Estimates for ideal, clean interfaces

| crystal | method | remark | result |
|---|---|---|---|
| Pm-3m ScPd3(100) on Cmcm V2B3(010) | estimated r²SCAN+rVV10 | - | ideal work of separation (W$_{sep}$) 3.93 J/m2 |
| LaRh(001) (Cmcm)/HfGeTe$_{4}$(010) (Cmc2$_{1}$) interface | estimated r²SCAN+rVV10 | this method failed a lab check: work of separation | ideal work of separation (W$_{sep}$) 1.57 J/m2 |
| Pm-3n Mo3Ge(100) on Fm-3m ErSb(100) | estimated r²SCAN+rVV10 | - | ideal work of separation (W$_{sep}$) 2.16 J/m2 |
| tantalum dioxide (110) (P4$_{2}$/mnm)/Hf$_{3}$Si$_{2}$(100) (P4/mbm) interface | estimated r²SCAN+rVV10 | - | ideal work of separation (W$_{sep}$) 3.56 J/m2 |
| Ta$_{5}$Ge$_{3}$(110) (I4/mcm)/cobalt(111) (Fm-3m) interface | estimated r²SCAN+rVV10 | - | ideal work of separation (W$_{sep}$) 4.16 J/m2 |
| scandium(0001) bonded to ditantalum silicide (112) | estimated r²SCAN+rVV10 | this method has passed no lab check, and failed one on pairs that react | separation work 3.78 J/m2 |
| NbGa$_{3}$(101) (I4/mmm)/sodium chloride (100) (Fm-3m) interface | estimated r²SCAN+rVV10 | this method failed a lab check: work of separation | ideal work of separation (W$_{sep}$) 0.37 J/m2 |
| ZrRu(100) (Pm-3m)/cobalt monosilicide (100) (P2$_{1}$3) interface | estimated r²SCAN+rVV10 | - | ideal work of separation (W$_{sep}$) 4 J/m2 |
| IrGe(001) (Pnma)/RbTmS$_{2}$(10-14) (R-3m) interface | estimated r²SCAN+rVV10 | this method failed a lab check: work of separation | ideal work of separation (W$_{sep}$) 0.92 J/m2 |
| platinum disulfide (0001) (P-3m1)/silver aluminum telluride (101) (I-42d) interface | estimated r²SCAN+rVV10 | - | ideal work of separation (W$_{sep}$) 0.26 J/m2 |
| barium calcium tungstate (112) (I4/m)/SrBi$_{2}$O$_{4}$(100) (C2/m) interface | estimated r²SCAN+rVV10 | - | ideal work of separation (W$_{sep}$) 0.61 J/m2 |
| I4/mcm TiSb2(112) on Pn-3m SiC2N4(111) | estimated r²SCAN+rVV10 | this method failed a lab check: work of separation | ideal work of separation (W$_{sep}$) 1.15 J/m2 |